Machine-learning estimates, not calculations

| Compound | Symmetry | System | Method | Remark | Thermodynamic -3/-4 level above the valence band [eV] |
|---|---|---|---|---|---|
| monoclinic HfO2 | P21/c | Ba_Hf-Si_O pair | ML-HSE06 | shallow levels aren't counted | 4.33 |